Approximate values from a learned model for possibly hypothetical materials (not simulated directly):

With ML-DFT (r2SCAN), we obtain for minrecordite CaZn(CO₃)₂ an electron mass (in the ab plane) of 0.77 m_e. Calculations on BeSn(BO₃)₂ (space group R-3, #148) with ML-DFT (r2SCAN) yield an electron mass (in the ab plane) of 0.60 m_e. Calculations on CsZn2(BO3)Cl2 (space group R32) with ML-DFT (r2SCAN) yield an electron mass (in the ab plane) of 0.50 m_e. With ML-DFT (r2SCAN), we obtain for BaIr(AsO₄)₂ (space group P-3, #147) an electron mass (in the ab plane) of 11.2 m_e. With ML-DFT (r2SCAN), we obtain for CsAgF₃ (space group I4/mcm, #140) an electron mass (in the ab plane) of 2.73 m_e. Calculations on molybdenum tetrafluoride oxide (MoOF₄) (space group P6₃/m, #176) with ML-r2SCAN+rVV10 yield an electron mass (in the ab plane) of 25.4 m_e. With ML-DFT (r2SCAN), we obtain for Mg4AsNBr2 (space group I-4) an electron mass (in the ab plane) of 0.249 m_e. Calculations on ordered Ba₀.₂₅Sr₀.₇₅ZrO₃ (space group I4mm, #107) with ML-DFT (r2SCAN) yield an electron mass (in the ab plane) of 0.50 m_e. Calculations on BaEuMgRuO₆ (space group I-4, #82) with ML-DFT (r2SCAN) yield an electron mass (in the ab plane) of 9.7 m_e. Calculations on CoSbF₆ (space group R-3, #148) with ML-DFT (r2SCAN) yield an electron mass (in the ab plane) of 11.7 m_e. Calculations on BaCa2P2 (space group P-3m1) with ML-r2SCAN+rVV10 yield an electron mass (in the ab plane) of 0.51 m_e. With ML-DFT (r2SCAN), we obtain for SrIn₂SiN₄ (space group I-42m, #121) an electron mass (in the ab plane) of 0.229 m_e. With ML-DFT (r2SCAN), we obtain for Li₂RbAsS₄ (space group I-42m, #121) an electron mass (in the ab plane) of 0.69 m_e. With ML-DFT (r2SCAN), we obtain for Tl2AgIn3F12 (space group R-3m) an electron mass (in the ab plane) of 0.81 m_e. Calculations on Cs₃Cd₂Cl₇ (space group I4/mmm, #139) with ML-r2SCAN+rVV10 yield an electron mass (in the ab plane) of 0.36 m_e. With ML-r2SCAN+rVV10, we obtain for Ba4Sb2O (space group I4mm) an electron mass (in the ab plane) of 0.181 m_e. Calculations on BaRaCuMoO6 (space group I-4) with ML-DFT (r2SCAN) yield an electron mass (in the ab plane) of 3.8 m_e. Calculations on FrRb₂At₃ (space group P-3m1, #164) with ML-r2SCAN+rVV10 yield an electron mass (in the ab plane) of 0.286 m_e. Calculations on Al2SbP (space group P-4m2) with ML-DFT (r2SCAN) yield an electron mass (in the ab plane) of 0.277 m_e. With ML-DFT (r2SCAN), we obtain for CsAl2Tl2F9 (space group P3m1) an electron mass (in the ab plane) of 0.73 m_e. Calculations on Rb₂Np₃Ag₄Sb₃O₁₈ (space group R-3m, #166) with ML-DFT (r2SCAN) yield an electron mass (in the ab plane) of 4.3 m_e. Calculations on Rb₂ZrBr₆ (space group R-3, #148) with ML-r2SCAN+rVV10 yield an electron mass (in the ab plane) of 2.51 m_e. With ML-r2SCAN+rVV10, we obtain for Ca₃BN₂I₃ (space group R32, #155) an electron mass (in the ab plane) of 0.61 m_e. Calculations on HNbTeO₆ (space group P-31c, #163) with ML-DFT (r2SCAN) yield an electron mass (in the ab plane) of 0.68 m_e.